Estimated by a model fitted to DFT

{"compound": "2H-WS2", "space_group": "P63/mmc, hexagonal", "system": "fluorine-carbon pair (F_S–C_S)", "method": "ML-estimated HSE06", "pair binding energy (positive if bound) for C_S′ + F_S× -> (C_S–F_S)′ [eV]": 0.94}
{"compound": "low quartz (SiO2)", "system": "yttrium-sulfur pair (Y_Si–S_O)", "method": "surrogate HSE06", "pair binding energy (positive if bound) for S_O•• + Y_Si•• -> (S_O–Y_Si)•••• [eV]": 4.36}
{"compound": "theta-Al2O3", "system": "chromium-indium pair (Cr_i–In_Al)", "method": "estimated HSE06", "pair binding energy (positive if bound) for In_Al× + Cr_i•• -> (In_Al–Cr_i)•• [eV]": 0.06}
{"compound": "monoclinic ZrO2", "space_group": "P21/c, monoclinic", "system": "hydrogen-silicon pair (H_i–Si_O)", "method": "estimated HSE06", "pair binding energy (positive if bound) for EF = Ev + Eg/2 [eV]": 0.43}
{"compound": "Si-I", "system": "selenium-palladium pair (Se_Si–Pd_Si)", "method": "surrogate HSE06", "pair binding energy (positive if bound) for p-type limit, EF = Ev [eV]": 0.65}
{"compound": "β-Ga2O3", "system": "lithium-boron pair (Li_i–B_Ga)", "method": "ML-HSE06", "pair binding energy (positive if bound) for neutral defects [eV]": 0.5}
{"compound": "ZB GaAs", "system": "iron-silicon pair (Fe_i–Si_As)", "method": "estimated HSE06", "pair binding energy (positive if bound) for Si_As′ + Fe_i× -> (Si_As–Fe_i)′ [eV]": 0.15}
{"compound": "zinc-blende ZnSe", "space_group": "F-43m", "system": "F on Se's site next to Sr on Zn's site", "method": "estimated HSE06", "pair binding energy (positive if bound) for F_Se′ + Sr_Zn× -> (F_Se–Sr_Zn)′ [eV]": 0.99}
{"compound": "zinc-blende InP", "system": "lanthanum-lanthanum pair (La_In–La_In)", "method": "estimated HSE06", "pair binding energy (positive if bound) for n-type limit, EF = Ec [eV]": -0.07}
{"compound": "4H-SiC", "system": "selenium-nitrogen pair (Se_Si–N_C)", "method": "ML-predicted HSE06", "pair binding energy (positive if bound) for N_C• + Se_Si•• -> (N_C–Se_Si)••• [eV]": -1.59}
{"compound": "α-Ge", "system": "phosphorus-beryllium pair (P_Ge–Be_Ge)", "method": "ML-HSE06", "pair binding energy (positive if bound) for neutral defects [eV]": 1.49}
{"compound": "zinc-blende SiGe", "space_group": "F-43m", "system": "Ge on Si's site next to Ta on Si's site, an ordered alloy", "method": "estimated HSE06", "pair binding energy (positive if bound) for neutral defects [eV]": 0.06}
{"compound": "h-BN", "system": "Cu on B's site next to N on B's site", "method": "ML-HSE06", "pair binding energy (positive if bound) for p-type limit, EF = Ev [eV]": 1.34}
{"compound": "CuAu-I ordered GaInAs2", "space_group": "P-4m2, tetragonal", "system": "vacancy-zirconium pair (V_Ga–Zr_Ga), an ordered alloy", "method": "estimated HSE06", "pair binding energy (positive if bound) for Zr_Ga• + V_Ga′′ -> (Zr_Ga–V_Ga)′ [eV]": 0.75}
{"compound": "wurtzite BeO", "system": "titanium-arsenic pair (Ti_Be–As_O)", "method": "ML-HSE06", "pair binding energy (positive if bound) for As_O•• + Ti_Be•• -> (As_O–Ti_Be)•••• [eV]": -1.49}
{"compound": "bixbyite In2O3", "system": "zirconium-strontium pair (Zr_In–Sr_In)", "method": "surrogate HSE06", "pair binding energy (positive if bound) for neutral defects [eV]": 2.54}